Properties predicted by machine learning (not simulated directly).

We ran ML-r²SCAN on Ti3Al9P2O2(10-10) surface [#168] and found that its work function is 3.96 eV. When CrFeB(31-1) surface [#12] is calculated with ML-r²SCAN, the work function is 4.77 eV.